ML-r²SCAN+rVV10 predicts that melt-quenched amorphous Ag$_{14}$Se$_{86}$ (at.%) (remark: a learned potential made the glass) has a volumetric mass density of 5.06 g/cm³. ML-r2SCAN meta-GGA gives melt-quenched amorphous (B$_{2}$O$_{3}$)$_{0.44}$(In$_{2}$O$_{3}$)$_{0.38}$(Ga$_{2}$O$_{3}$)$_{0.18}$ (remark: a learned potential made the glass) a static relative permittivity ε$_{r}$ of 10.0. ML-r2SCAN meta-GGA gives a dilute Co solute in In (P63/mmc) an enthalpy of solution from the pure element of 1.53 eV. ML-r2SCAN meta-GGA gives the Zr-Pd-Au compound Zr$_{4}$PdAu (P4/mmm) an electrical resistivity at 300 K of 32.7 μΩ cm. ML-r2SCAN meta-GGA gives the Zr-Pt-Al compound Zr$_{2}$Pt$_{3}$Al$_{5}$ (Cmc2$_{1}$) a bulk modulus K of 153 GPa. ML-r²SCAN with hybrid band edges gives the interface between a-B$_{2}$Ge$_{2}$O$_{7}$ and single-layer MoTe$_{2}$ (remark: a learned potential made the glass; this method failed a lab check) an electron injection barrier of 1.35 eV. ML-HSE06 + SOC predicts that the In$_{x}$Ga$_{1-x}$Sb (x = 0.1875)/In$_{0.375}$Al$_{0.625}$As$_{0.6875}$Sb$_{0.3125}$ heterojunction on GaSb(110) (remark: this method failed a lab check) has a valence band offset ΔE$_{v}$ (positive if lower in the second layer) of 0.63 eV. an ML model of a dielectric-dependent hybrid + SOC gives the β-(Al$_{x}$Ga$_{1-x}$)$_{2}$O$_{3}$ (x = 0.375)/β-Al$_{x}$In$_{1-x}$GaO$_{3}$ (x = 0.5) heterojunction on β-In$_{0.25}$Ga$_{1.75}$O$_{3}$(010) (remark: this method failed a lab check) a conduction band offset ΔE$_{c}$ (positive if lower in the first layer) of -0.76 eV. ML-r2SCAN meta-GGA gives the (100) face of PdGaCrO$_{6}$ (palladium gallium chromium oxide) (P4$_{2}$nm) (from the bulk band edges) an ionization potential of 7.31 eV. ML-r2SCAN meta-GGA predicts that Ba$_{3}$ZnTa$_{2}$O$_{9}$ (barium zinc tantalum oxide) (P31m) has an electronic dielectric constant of 4.45. ML-r²SCAN+rVV10 gives Ru(0001)/Ta$_{2}$B(101) (remark: this method failed a lab check) an ideal work of separation of 5.28 J m-2. ML-RPBE predicts that the (0001) face of Rb$_{3}$AgCr$_{2}$O$_{8}$ (rubidium silver chromium oxide) (P$\bar{3}$m1) has a RPBE-calculated sulfur adsorption energy ΔE_S* of 1.17 eV.